Task: estimate the ML-DFT (r2SCAN) result for Sc<sub>2</sub>Se<sub>4</sub>Zn (#227).
Answer: integrated IR intensity (strongest peak) 2036 km/mol

Task: estimate the ML-r2SCAN+rVV10 result for Sr2YAlTe5 (Cmc21).
Answer: pressure derivative of the band gap -74 meV/GPa